Neural-network predictions

When Ag14Sb12O37 [Imm2] is calculated with ML-HSE06, the predicted energy band gap is 1.1 eV.
When a P4/nmm PrOBr(001)/Fm-3m SrO(100) stack is calculated with ML-r²SCAN+rVV10 with HSE06 band edges (remark: 4f levels left out), the valence band offset of PrOBr with respect to SrO is -2.9 eV.